Approximate values from a learned model for real and hypothetical materials (not calculations)

an ML model of the study of adsorption in HSE06 (starting from r2SCAN's structures) run on ScAlTiO5 in Aem2, orthorhombic, (001) slab finished: adsorption energy of H by HSE06 = 0.37 eV
ML-r2SCAN run on Cr5Ga3S in P63/mcm finished: plasma frequency = 1.89 eV
ML-PBEsol+U run on EuCuTeF in P4/nmm finished: electronic permittivity = 6.90
an ML model of a learned potential run on a-(SiO2)0.571(Al2O3)0.271(Sc2O3)0.157 finished: density = 2.75 g/cm³